| Compound | Symmetry | Functional | Hole mass (in the ab plane) [m_e] |
|---|---|---|---|
| ScPaTiO6 | P-31c | ML-r²SCAN | 2.85 |
| CsKLi2O2 | P4mm, tetragonal | ML-r²SCAN+rVV10 | 2.16 |
| cadmium gallium selenide | I-4, tetragonal | ML-r²SCAN+rVV10 | 0.89 |
| LaBi2IrO6 | R3 | ML-r²SCAN | 3.3 |